Estimated by a model fitted to DFT

According to ML-predicted r²SCAN+rVV10, tetragonal FePt(101) with a cubic ZrC(100) overlayer has an ideal work of separation of 2.4 J/m2.
At the ML-predicted r²SCAN+rVV10 level, P63/mmc Pm(0001) on I4/mmm ZrH2(101) shows an ideal work of separation of 2 J/m2.
According to ML-predicted r²SCAN+rVV10, cubic LaRu2(111) with a cubic HfB12(111) overlayer has an ideal work of separation of 4.6 J/m2.
According to ML-predicted r²SCAN+rVV10, I4/mmm In(001) on P6/mmm YB2(11-20) has an ideal work of separation of 2.1 J/m2.
According to ML-predicted r²SCAN+rVV10, α-Li3N(11-20) with a cubic C(111) overlayer has an ideal work of separation of 2.7 J/m2.
At the ML-predicted r²SCAN+rVV10 level, monoclinic TaSb2(001) with a hexagonal FeSn(0001) overlayer shows an ideal work of separation of 3.2 J/m2.
According to ML-predicted r²SCAN+rVV10, scheelite ZrGeO4(001) with a hexagonal CaIn2P2(0001) overlayer has an ideal work of separation of 1.1 J/m2.
At the ML-predicted r²SCAN+rVV10 level, Pnma Fe3C(110) on P63/mmc WS2(0001) (remark: this method failed a lab check: work of separation) shows an ideal work of separation of 0.8 J/m2.
According to ML-predicted r²SCAN+rVV10, tetragonal PtS(101) with a hexagonal HfB2(11-20) overlayer (remark: this method failed a lab check: work of separation) has an ideal work of separation of 2.7 J/m2.
At the ML-predicted r²SCAN+rVV10 level, TiSi2(010) [Cmcm] with an orthorhombic Fe3Al2Si4(001) overlayer shows an ideal work of separation of 3.7 J/m2.
At the ML-predicted r²SCAN+rVV10 level, Fm-3m YSb(100) on P4/mmm TiAl(001) shows an ideal work of separation of 2.5 J/m2.
At the ML-predicted r²SCAN+rVV10 level, α-Ta(100) with a tetragonal CuAl2(110) overlayer shows an ideal work of separation of 3.8 J/m2.
According to ML-predicted r²SCAN+rVV10, α-V3S(110) with a cubic PtSn2(110) overlayer has an ideal work of separation of 2.1 J/m2.
At the ML-predicted r²SCAN+rVV10 level, cubic BaF2(110) with a CsCl-type TbMg(110) overlayer (remark: this method failed a lab check: work of separation) shows an ideal work of separation of 0.7 J/m2.
According to ML-predicted r²SCAN+rVV10, P63/mcm Zr5Si3(10-10) on Fd-3m Si(110) (remark: this method failed a lab check: work of separation) has an ideal work of separation of 3.7 J/m2.
According to ML-predicted r²SCAN+rVV10, tetragonal Sr4As2O(001) with a tetragonal Ta4N5(001) overlayer (remark: this method failed a lab check: work of separation) has an ideal work of separation of 1.6 J/m2.
At the ML-predicted r²SCAN+rVV10 level, P21/m ZrTe3(001) on Fd-3m Ge(111) (remark: this method failed a lab check: work of separation) shows an ideal work of separation of 0.7 J/m2.
According to ML-predicted r²SCAN+rVV10, Fd-3m MgCu2(111) on P-3m1 La2O2Se(0001) (remark: this method failed a lab check: work of separation) has an ideal work of separation of 1.1 J/m2.
At the ML-predicted r²SCAN+rVV10 level, hexagonal BaAg5(10-10) with a cubic LaPd3(100) overlayer shows an ideal work of separation of 2.3 J/m2.
According to ML-predicted r²SCAN+rVV10, cubic CaO(100) with an orthorhombic Cr3C2(001) overlayer (remark: this method failed a lab check: work of separation) has an ideal work of separation of 1.2 J/m2.
At the ML-predicted r²SCAN+rVV10 level, Fd-3m TiW(110) [bcc (110)] on P63/mmc Tl(10-11) shows an ideal work of separation of 2 J/m2.
At the ML-predicted r²SCAN+rVV10 level, Pm-3m TmAu(100) on Pnma Pt2Ge3(201) shows an ideal work of separation of 3.3 J/m2.
According to ML-predicted r²SCAN+rVV10, Fm-3m Co(111) on Fm-3m LaMg3(110) has an ideal work of separation of 3 J/m2.
According to ML-predicted r²SCAN+rVV10, the CoAl(110)/NbN(001) interface (remark: this method has passed no lab check, and failed one on pairs that react) has an ideal work of separation of 2.6 J/m2.
According to ML-predicted r²SCAN+rVV10, Pu2C3-type Y2C3(110) with a fcc Cu(110) overlayer has an ideal work of separation of 2.5 J/m2.
At the ML-predicted r²SCAN+rVV10 level, trigonal Te(10-10) with an orthorhombic Bi2O2S(021) overlayer shows an ideal work of separation of 0.3 J/m2.
At the ML-predicted r²SCAN+rVV10 level, orthorhombic SrHfO3(010) with a CsCl-type VTc(100) overlayer (remark: this method failed a lab check: work of separation) shows an ideal work of separation of 3.2 J/m2.
According to ML-predicted r²SCAN+rVV10, CsCl-type TiTc(110) with a Mn5Si3-type Y5Si3(10-10) overlayer has an ideal work of separation of 3.6 J/m2.
According to ML-predicted r²SCAN+rVV10, SiC(110) [F-43m] with an orthorhombic LaYO3(001) overlayer has an ideal work of separation of 2.5 J/m2.
According to ML-predicted r²SCAN+rVV10, tetragonal RuIn3(101) with a hexagonal NiAs(10-10) overlayer (remark: this method failed a lab check: work of separation) has an ideal work of separation of 1.9 J/m2.
At the ML-predicted r²SCAN+rVV10 level, trigonal HfTe2(0001) with a hexagonal Ti2AlC(0001) overlayer shows an ideal work of separation of 1.9 J/m2.
At the ML-predicted r²SCAN+rVV10 level, orthorhombic RuSb2(110) with a rhombohedral CuRhO2(10-14) overlayer shows an ideal work of separation of 1.8 J/m2.